Calculated results with some random noise added

approximate HSE06 gives a nearest-neighbor pair of hafnium in place of one lanthanum atom and fluorine replacing an oxygen atom in hexagonal La2O3 a transition level below conduction band (-1/-2) of 0.19 eV.

approximate HSE06 gives a single Y atom replacing Zr immediately neighbouring Ta occupying one Hf site in HfZrO4 (space group Pc) (an ordered alloy) (remark: some electrons of Ta_Hf–Y_Zr(-4) may be the host's own; some electrons of Ta_Hf–Y_Zr(-5) may be the host's own; Ta_Hf–Y_Zr(-5) may not be converged) a distance of the -4/-5 level below the conduction band of 0.09 eV.

approximate HSE06 gives Mg on Hf's site next to Y on Hf's site in monoclinic HfO2 (remark: the host may rearrange around Mg_Hf–Y_Hf(+1)) a charge transition level (+1/0) below the conduction band minimum of 5.34 eV.

approximate HSE06 gives Y at a site normally held by Hf and substitutional N on the O site side by side in hafnon (HfSiO4) (remark: the host may rearrange around N_O–Y_Hf(+1)) a CBM-referenced depth of ε(+1/0) of 6.12 eV.